Estimates for ideal, clean interfaces

## cuprite cuprous oxide (110)/L-Mg2NF(001)
estimated r2SCAN+rVV10 results
work of separation: 1.79 J/m2

## Pm-3m PdCu3(100) on P4/mmm CuAu(001)
estimated r2SCAN+rVV10 results
work of separation: 3.52 J/m2

## trigonal calcium metaantimonate (10-12)/monoclinic AlGa3N4(010) [wurtzite (11-20)]
estimated r2SCAN+rVV10 results
work of separation: 1.63 J/m2

## tetragonal niobium phosphide (001)/tetragonal cadmium diarsenide (110)
estimated r2SCAN+rVV10 results
remark: this method failed a lab check: work of separation
work of separation: 2.94 J/m2